Ti2P (space group No. 189) was studied in ML-r2SCAN+rVV10, quasi-harmonic to first order, where its αV/3 at room temperature (r2SCAN) equals 9 10⁻⁶/K.
CrSb (space group P-6m2) was studied in ML-DFT (r2SCAN), where its mean linear CTE at room temperature equals 13 10⁻⁶/K.